{"formula": "K2Co(H2As2O7)2·2H2O", "sg": "P-1", "xc": "ML-r2SCAN+U and HSE06", "static k value": 5.87}
{"formula": "ZrNpC2", "sg": "R-3m", "case": "neutral V_Zr defect, Zr-rich", "xc": "ML-r2SCAN meta-GGA", "defect formation enthalpy ΔHf [eV]": 6.32}
{"formula": "BiAl2Pd2Ir", "sg": "P4/nmm", "xc": "ML-r2SCAN meta-GGA", "E_form [eV atom⁻¹]": -0.69}
{"formula": "Cu3Au(111)/ZnTiO3(0001) stack", "xc": "ML-r2SCAN+rVV10 with HSE06 band edges", "n-type Schottky barrier [eV]": 2.17}
{"formula": "melt-quenched amorphous Ge30Sb18Te22Se30", "xc": "ML-r2SCAN meta-GGA", "remark": "a learned potential made the glass", "static relative permittivity εr": 28.4}
{"formula": "Au10Ir5La21", "sg": "C2/m", "xc": "ML-DFT (PBEsol)", "electron-phonon resistivity at 300 K [μΩ cm]": 186}
{"formula": "ZrI2", "sg": "P21/m", "case": "H_i defect", "xc": "ML-HSE06 hybrid DFT", "remark": "further charges may be stable", "E(+1/0) - E_VBM [eV]": 0.25}
{"formula": "NiRaO2", "sg": "Cmcm", "case": "oxygen hopping between interstitial positions, ion charge: -2, path: the easiest", "xc": "ML-r2SCAN+U on a learned potential's paths", "activation barrier for hopping [eV]": 1.40}
{"formula": "ZrOs2 on AlGaN2(10-10)", "xc": "ML-r2SCAN meta-GGA", "interface energy E_int [J/m^2]": 1.12}
{"formula": "Pd3EuB(211) slab", "sg": "Pm-3m", "xc": "ML-r2SCAN+rVV10", "work function Φ [eV]": 3.65}
{"formula": "Pd2RuTa3", "sg": "P1", "xc": "ML-r2SCAN meta-GGA", "plasma frequency ωp [eV]": 3.48}
{"formula": "Y4P3Se", "sg": "I4/mmm", "case": "neutral P vacancy, P-rich", "xc": "ML-r2SCAN meta-GGA", "defect formation enthalpy ΔHf [eV]": 4.21}
{"formula": "CuMnO2", "sg": "R-3m", "case": "(01-12) surface, from the bulk band edges", "xc": "ML-HSE06 hybrid DFT", "ionization energy [eV]": 5.61}
{"formula": "Zn(0001)/Ca-terminated CaSnO3(010) stack", "xc": "ML-r2SCAN+rVV10 with HSE06 band edges", "n-type Schottky barrier [eV]": 0.59}
{"formula": "Zr2Fe3Co4MoPd6", "sg": "P4/mmm", "case": "(102) surface", "xc": "ML-RPBE", "O adsorption energy (RPBE) [eV]": -1.40}
{"formula": "NH4AlWS4", "sg": "I-4", "xc": "ML-r2SCAN+rVV10", "electron effective mass m* [m_0]": 1.53}